Estimated by a model fitted to DFT

Al(100)/SrGa4(101) by surrogate r2SCAN+rVV10 => ideal work of separation (W_sep) 1.71 J/m^2
CoSi2(111)/Cr(110) interface by surrogate r2SCAN+rVV10 (remark: this method has passed no lab check, and failed one on pairs that react) => separation work 3.9 J/m^2
R-3 MgPSe3(0001) on P63mc GaN(0001)B by surrogate r2SCAN+rVV10 => ideal work of separation (W_sep) 0.61 J/m^2
P-3m1 MgO2H2(0001) on Pbcm PbO(100) by surrogate r2SCAN+rVV10 => ideal work of separation (W_sep) 0.29 J/m^2
I4/mmm VNi3(001) on P63mc CdS(11-20) by surrogate r2SCAN+rVV10 (remark: this method failed a lab check: work of separation) => ideal work of separation (W_sep) 2.33 J/m^2
Ni3C(01-12)/BeO(10-10) by surrogate r2SCAN+rVV10 (remark: this method failed a lab check: work of separation) => ideal work of separation (W_sep) 1.38 J/m^2
Ta5Ge3(110)/HgIn(01-12) by surrogate r2SCAN+rVV10 => ideal work of separation (W_sep) 2.29 J/m^2
R-3m LiPb(10-11) on Fm-3m ThO2(111) by surrogate r2SCAN+rVV10 (remark: this method failed a lab check: work of separation) => ideal work of separation (W_sep) 0.96 J/m^2
Fe3Si(100)/Cr2AlC(0001) by surrogate r2SCAN+rVV10 => ideal work of separation (W_sep) 5.22 J/m^2
ZrNi3(10-10)/KMgH3(110) by surrogate r2SCAN+rVV10 (remark: this method failed a lab check: work of separation) => ideal work of separation (W_sep) 1.88 J/m^2
Pm-3m BaZrO3(100) on I4/mmm Ba2PbO4(001) by surrogate r2SCAN+rVV10 => ideal work of separation (W_sep) 2.67 J/m^2
InP(110)/Ag3PO4(110) by surrogate r2SCAN+rVV10 => ideal work of separation (W_sep) 1.17 J/m^2